- O18H13N5 (space group P-1): ML-r2SCAN+rVV10 E<sub>f</sub> -0.7 eV atom⁻¹
- Fe2 Ir3 Sn1 (space group P-3m1, trigonal), (0001) slab: an ML model of the study of adsorption in HSE06+D4 (starting from r2SCAN's structures) adsorption energy ΔE_H calculated with HSE06+D4 -0.7 eV
- LiSb(PO4)2 (space group C2/m): ML-r2SCAN E<sub>f</sub> -2.1 eV atom⁻¹
- ZrGe(001)/hexagonal GaN(0001)A Schottky contact, coincidence cell 2: ML-r2SCAN+rVV10 with HSE06 band edges (remark: this method failed a lab check) electron barrier height 1.1 eV
- a-ZrO<sub>2</sub>–Ta<sub>3</sub>Ru interface: ML-r2SCAN (remark: a learned potential made the glass) unrelaxed work of adhesion 3.6 J/m2
- As3 Ga7 Se7 Si1 (space group R-3m, rhombohedral): ML-r2SCAN ε<sub>∞</sub> (r2SCAN) 8.0
- amorphous As46In11Te43: ML-r2SCAN with HSE06's shift (remark: a learned potential made the glass; this method failed a lab check) estimated Tauc optical gap 0.7 eV
- Bi1 Fe1 Ga1 O1 (space group I-4m2, tetragonal): ML-r2SCAN bulk elastic modulus 62 GPa
- amorphous Hf85Mg15 oxynitride with 64% N: ML-r2SCAN+rVV10 (remark: a learned potential made the glass) density 9.4 g/cc
- amorphous Ge25Sb14S61: ML-r2SCAN+D3 (remark: a learned potential made the glass) E<sub>form</sub> -0.2 eV atom⁻¹
- Ba3 Co1 O5 (space group I4/mcm, tetragonal), (001) slab, from the bulk band edges: ML-r2SCAN+U IP 3.0 eV
- ordered Mg<sub>0.25</sub>Hg<sub>0.75</sub>Te (space group P-43m, cubic), Y at the Hg position (Y<sub>Hg</sub>): ML-DD-RSH-CAM (remark: further charges may be stable) (+1/0) level relative to the valence band maximum 1.0 eV